{"formula": "CrZnN2", "sg": "P4/mmm", "xc": "ML-r2SCAN, quasi-harmonic to first order", "mean linear thermal expansion at 300 K by r2SCAN [10⁻⁶/K]": 10.6}
{"formula": "AlLa3C", "sg": "Pm-3m", "xc": "ML-r2SCAN, quasi-harmonic to first order", "mean linear thermal expansion at 300 K by r2SCAN [10⁻⁶/K]": 8.3}
{"formula": "Sr7In5Au2", "sg": "P2/m", "xc": "ML-r2SCAN, quasi-harmonic to first order", "mean linear thermal expansion at 300 K by r2SCAN [10⁻⁶/K]": 18.5}
{"formula": "LuScBi2O6", "sg": "Pnma", "xc": "ML-r2SCAN meta-GGA", "mean linear thermal expansion at 300 K [ppm/K]": 6.8}
{"formula": "Nb3GeB2", "sg": "P4/mbm", "xc": "ML-r2SCAN meta-GGA", "mean linear thermal expansion at 300 K [ppm/K]": 6.5}
{"formula": "C7H7BrN2O", "sg": "P21", "xc": "ML-r2SCAN, quasi-harmonic to first order", "mean linear thermal expansion at 300 K by r2SCAN [10⁻⁶/K]": 22.0}
{"formula": "Zr5Si3", "sg": "P6_3/mcm", "xc": "ML-r2SCAN, quasi-harmonic to first order", "mean linear thermal expansion at 300 K by r2SCAN [10⁻⁶/K]": 7.1}
{"formula": "V2MnCu", "sg": "Fm-3m", "xc": "ML-r2SCAN, quasi-harmonic to first order", "mean linear thermal expansion at 300 K by r2SCAN [10⁻⁶/K]": 11.8}
{"formula": "cobalt(II) selenide", "sg": "P6_3/mmc", "xc": "ML-r2SCAN, quasi-harmonic to first order", "mean linear thermal expansion at 300 K by r2SCAN [10⁻⁶/K]": 16.8}
{"formula": "YB", "sg": "Pm-3m", "xc": "ML-r2SCAN meta-GGA", "mean linear thermal expansion at 300 K [ppm/K]": 9.5}
{"formula": "Hf5ScN5", "sg": "C2/m", "xc": "ML-r2SCAN meta-GGA", "mean linear thermal expansion at 300 K [ppm/K]": 6.2}
{"formula": "GaCd3SbSe2S", "sg": "P-1", "xc": "ML-r2SCAN+rVV10", "mean linear thermal expansion at 300 K [ppm/K]": 5.5}
{"formula": "NpCe2N4", "sg": "Pbam", "xc": "ML-r2SCAN meta-GGA", "mean linear thermal expansion at 300 K [ppm/K]": 8.1}
{"formula": "ZrCu4Sn", "sg": "P212121", "xc": "ML-r2SCAN, quasi-harmonic to first order", "mean linear thermal expansion at 300 K by r2SCAN [10⁻⁶/K]": 14.4}
{"formula": "Mn2Ge3Pt3", "sg": "I4/mmm", "xc": "ML-r2SCAN meta-GGA", "mean linear thermal expansion at 300 K [ppm/K]": 14.4}
{"formula": "ZnK4P2", "sg": "I2_12_12_1", "xc": "ML-r2SCAN+rVV10, quasi-harmonic to first order", "mean linear thermal expansion at 300 K by r2SCAN [10⁻⁶/K]": 27.3}